Estimates from a network trained on simulations (not first-principles results)

When hexagonal CrBeLa3Te7 (space group P6_3, hexagonal) is calculated with ML-r2SCAN, the vibrational free energy (298 K) is -49 meV/atom.